Estimates, from a fitted model

# ML-estimated forbidden gap [eV]; ML-estimated Young's modulus [gigapascals]
Zn0.49Hg0.51Se | 0.78 55
Ba2Cu2ZrSe3.5S1.5 | 1.18 72
Br2 Cl4 Cs2 Zr1 | 4.05 19.0
Ti3SbI3Br12 | 1.91 14.3
magnesium zinc oxide Mg$_{0.07}$Zn$_{0.93}$O | 3.39 116
BiTe$_{0.1}$Se$_{0.9}$Br | 1.35 28.8
OsCl4 | 1.52 21.5
ZnPbN2 | 0.74 139